Compound & Symmetry & Case & Method & Remark & Result \\
\hline
SmHfNbO6 & P-3 & (11-24) surface & ML-DFT-r2SCAN & - & specific surface energy 1.05 J/m² \\
Ag(001) coating on fluorite-structured SrF2(110) & - & - & ML-r²SCAN+rVV10 with HSE06 band edges & - & electron injection barrier 4.03 eV \\
Ce3Ga28AsSe7S24 & R3m & Ru_Se & ML-DD-RSH-CAM & further charges may be stable & (+/0) thermodynamic transition level above the valence band edge 0.90 eV \\
monolayer WSSe (S side down) on VN(100) & - & - & ML-r²SCAN+rVV10 with HSE06 band edges & this method failed a lab check & electron injection barrier 0.24 eV \\
SnF4(001)/GaGeTe(0001) heterointerface & - & - & ML-r²SCAN+rVV10 with HSE06 band edges & - & hole barrier from SnF4 into GaGeTe -5.66 eV \\
amorphous indium-germanium-tellurium (18 at.% In, 5 at.% Ge and 77 at.% Te) & - & - & ML-r²SCAN+rVV10 & a learned potential made the glass & density 5.72 g/cc \\
Cm B4C(010) on P63/mmc MoS2(0001) & - & - & ML-r²SCAN+rVV10 & this method failed a lab check & separation work 0.86 J/m² \\
monolayer GaS on Ru(10-10) & - & - & ML-r²SCAN+rVV10 with HSE06 band edges & this method failed a lab check & electron injection barrier 0.90 eV \\
a-La14.5Zr12.4Nb7.6O65.5 & - & - & ML-r²SCAN with HSE06's shift & a learned potential made the glass; this method failed a lab check & predicted optical band gap (Tauc) 4.69 eV \\
Li2Ti6AgBi3O18 & P1 & v_O[0], under oxygen-rich conditions & ML-DFT-r2SCAN & - & E_f 3.93 eV \\
Hf12AgS2N6(210) surface & Fm-3m & - & ML-DFT-r2SCAN & - & specific surface energy 1.91 J/m² \\
1L BiOCl/Pd(111) interface & - & - & ML-r²SCAN+rVV10 & - & unrelaxed work of adhesion 0.61 J/m² \\
1L SnSe/Fe(110) interface & - & - & ML-r²SCAN+rVV10 with HSE06 band edges & this method failed a lab check & electron injection barrier 0.76 eV \\
Y2NHCl2 & Ibam & Bi_Cl & an ML model of the study of a defect (r²SCAN, against HSE06's band edges) & further charges may be stable & defect formation energy (DFE) with E_F at the center of the band gap, under defect-favoring growth conditions 2.25 eV \\
Rb2CdSi4Te4Se12 & P21/m & - & ML-DFT-HSE06 & - & predicted band gap 1.86 eV \\
Ac4Ga2O9 & P21/c & - & ML-DFT-HSE06 & without LO-TO splitting & ω_max(Γ) 749 cm-1 \\
Ta3Pd & Pm-3m & Ta vacancy migration, path: the easiest & ML-r²SCAN on a learned potential's paths & - & barrier height for migration 0.94 eV \\
CaYAgTe2S & Cmcm & - & ML-r²SCAN+rVV10 & - & formation energy from the elements -1.49 eV atom⁻¹ \\
Ba4Sn3SeS8 & P-1 & - & ML-r²SCAN+rVV10 & - & predicted band gap 1.97 eV \\
a-Si21.1Y12.5La2.1O64.2 & - & - & ML-DFT-r2SCAN & a learned potential made the glass & predicted band gap including tail states 4.62 eV \\
a-Sn23.3La9.9Ga2.1O64.7 & - & - & ML-r²SCAN+rVV10 & a learned potential made the glass & tensile modulus 107 GPa \\
Cu6In & R-3m & single Cu ↔ In site swap, charge: 0 & ML-DFT-r2SCAN & - & formation energy of a close antisite pair 0.44 eV \\
1L Bi2Te3/Tl(10-10) interface & - & - & ML-r²SCAN+rVV10 & - & unrelaxed work of adhesion 0.45 J/m² \\
amorphous germanium-silicon-tellurium-selenium (26 at.% Ge, 41 at.% Si, 27 at.% Te and 6 at.% Se) & - & - & ML-r²SCAN+rVV10 & a learned potential made the glass & density 4.31 g/cc \\